Q: What does ML-r²SCAN give for SrIn₂GeN₄ (I4̄2m)?
A: The electron polaron coupling constant α is 0.56.

Task: estimate the ML-r²SCAN result for Ca₃Sc₂WO₉ (P3̄m1).
Answer: electron polaron coupling constant α 3.51

Q: What does ML-r2SCAN+rVV10 and r2SCAN give for ZnMg₃NH₄Br (P1̄)?
A: The electron polaron coupling constant α is 1.78.

Task: estimate the ML-r²SCAN result for Ca₂NbO(PO₄)₂F (P2₁).
Answer: electron polaron coupling constant α 7.9

Q: What does ML-r2SCAN+rVV10 and r2SCAN give for K₄MnAs₂S₈ (P2/c)?
A: The electron polaron coupling constant α is 4.5.

Q: What does ML-r²SCAN give for Sr₂Ir(OH)₈ (P2₁/c)?
A: The electron polaron coupling constant α is 9.3.

Task: estimate the ML-r²SCAN result for NiSi₂B₂O₈ (Pnma).
Answer: electron polaron coupling constant α 7.7

Task: estimate the ML-r²SCAN result for Rb₂CO₃ (P2₁/c).
Answer: electron polaron coupling constant α 4.6

Q: What does ML-r²SCAN give for RbBa₄P₃O (I4/mcm)?
A: The electron polaron coupling constant α is 2.80.

Task: estimate the ML-r²SCAN result for Mg2TiAl2GeN6 (P21/c).
Answer: electron polaron coupling constant α 1.76

Q: What does ML-r²SCAN give for BiPO₄ (P2₁/c)?
A: The electron polaron coupling constant α is 3.8.

Task: estimate the ML-r2SCAN+rVV10 and r2SCAN result for Sr2ScAlS5 (Cmc21).
Answer: electron polaron coupling constant α 1.96

Q: What does ML-r²SCAN give for Rb₂C₂O₄ (P2₁/c)?
A: The electron polaron coupling constant α is 11.5.

Task: estimate the ML-r2SCAN+rVV10 and r2SCAN result for Rb₂S (Fm3̄m).
Answer: electron polaron coupling constant α 2.19

Q: What does ML-r²SCAN give for CsNa7Mg4F16 (P-62m)?
A: The electron polaron coupling constant α is 4.9.

Task: estimate the ML-r2SCAN+rVV10 and r2SCAN result for Ca₄Te₃Se (P4̄m2).
Answer: electron polaron coupling constant α 1.55

Q: What does ML-r²SCAN give for Ca₂Sb₂O₇ (Cmc2₁)?
A: The electron polaron coupling constant α is 2.09.

Task: estimate the ML-r2SCAN+rVV10 and r2SCAN result for KDyTe2 (R-3m).
Answer: electron polaron coupling constant α 1.56

Task: estimate the ML-r²SCAN result for MgAl2GeN4 (I-42m).
Answer: electron polaron coupling constant α 0.65

Task: estimate the ML-r²SCAN result for KZnF₃ (Pm3̄m).
Answer: electron polaron coupling constant α 4.0

Task: estimate the ML-r2SCAN+rVV10 and r2SCAN result for Sr2MgSb2 (Ibam).
Answer: electron polaron coupling constant α 1.06

Q: What does ML-r²SCAN give for Zn3Hf2TiO9 (P-3m1)?
A: The electron polaron coupling constant α is 3.44.

Task: estimate the ML-r²SCAN result for Ca₃In₂As₄ (Pnnm).
Answer: electron polaron coupling constant α 0.39

Q: What does ML-r²SCAN give for Sr₂Ca₃Zn₂Se₇ (Cc)?
A: The electron polaron coupling constant α is 1.53.

Task: estimate the ML-r²SCAN result for Cu₂ZnCTe₂Se₂ (C2).
Answer: electron polaron coupling constant α 0.238

Q: What does ML-r²SCAN give for Li₂ScIO₆ (R3)?
A: The electron polaron coupling constant α is 2.48.

Task: estimate the ML-r2SCAN+rVV10 and r2SCAN result for MgBe3Se4 (I-42m).
Answer: electron polaron coupling constant α 0.56

Task: estimate the ML-r²SCAN result for Hf₂Ti₉Zn₃Bi₃H₃O₃₁ (P2₁2₁2₁).
Answer: electron polaron coupling constant α 5.0

Q: What does ML-r2SCAN+rVV10 and r2SCAN give for HgAl₂S₄ (Cccm)?
A: The electron polaron coupling constant α is 1.20.

Q: What does ML-r²SCAN give for CaB₂O₄ (Cmcm)?
A: The electron polaron coupling constant α is 2.96.

Task: estimate the ML-r²SCAN result for HfCr₂O₈ (Pmn2₁).
Answer: electron polaron coupling constant α 4.0

Q: What does ML-r2SCAN+rVV10 and r2SCAN give for Ba₂ScAlS₅ (Cmc2₁)?
A: The electron polaron coupling constant α is 1.90.